ML estimates for known or invented materials:

formula	symmetry	case	theory	surface energy [J m-2]
Cs3As4SeCl6F7 (010) surface	P1, No. 1	-	ML-r2SCAN	0.07
NbAl2C3 (0001) surface	R-3m, No. 166	-	ML-r2SCAN	1.10
Ag2SiSe3 (010) surface	Cmc2_1, No. 36	-	ML-r2SCAN	0.22
SiSnO4	Pmn21	(110) surface	ML-r2SCAN	1.15
ordered RbYSe1.5S0.5 (10-10) surface	P3m1, No. 156	-	ML-r2SCAN+rVV10	0.64
ordered LaSe0.25S0.75 (111) surface	Cmmm, No. 65	-	ML-r2SCAN+rVV10	0.95
BePO2V (110) surface	Cc, No. 9	-	ML-r2SCAN	0.97
Sc3Ni2Ga9 (011) surface	Immm, No. 71	-	ML-r2SCAN+rVV10	1.37
Hg2InBi5	Cm	(31-3) surface	ML-r2SCAN+rVV10	0.44
HfFe2 (100) surface	Fd-3m, No. 227	-	ML-r2SCAN	2.74
Fe2Co3NiGaSi (010) surface	Pmn2_1, No. 31	-	ML-r2SCAN	2.08
BaNiRuGe2 (116) surface	I-4m2, No. 119	-	ML-r2SCAN	1.05